Estimated by a model fitted to DFT

surrogate r2SCAN predicts that Ba interstitial in the +2 charge state in bixbyite In2O3 has a migration barrier of 1.96 eV.
ML-predicted r2SCAN predicts that W_i [0] in GeO2 (α-quartz) has a long-range migration barrier of 1.8 eV.
ML-predicted r2SCAN gives the 0 state of vacancy-mediated Se_O (V_O partner) in Al2O3 (space group R-3c) (corundum) an activation energy for migration of 4.97 eV.
ML-HSE06 predicts that interstitial Ge diffusion in BeO (space group P63mc) (wurtzite, charge 0) has a migration enthalpy of 1.04 eV.
ML-r2SCAN predicts that migration of interstitial Sn in SiC (space group F-43m) (3C, charge 0) has a migration barrier of 2.28 eV.
surrogate r2SCAN predicts that Sb on the Al site paired with a Al vacancy in charge state -1 in AlN (space group P63mc) (wurtzite) has an activation energy for migration of 2.96 eV.
ML-r2SCAN predicts that the 0 state of Mg atom at an interstitial site in silicon has a migration enthalpy of 1.29 eV.
estimated r2SCAN predicts that Ca in interstitial configuration in charge state +2 in GaP (zinc-blende) has a diffusion barrier of 1.46 eV.